Surrogate-model predictions

ML-r2SCAN+rVV10 gives SrTl(110) (Pm-3m) on top of ZnGa₂Te₄(100) (I-4) (remark: this method failed a lab check: work of separation) a work of separation of 1.14 J m-2.
ML-r2SCAN+rVV10 predicts that P-6m2 MoC(10-11) on P63/mmc Ti2InN(0001) has a work of separation of 4.9 J m-2.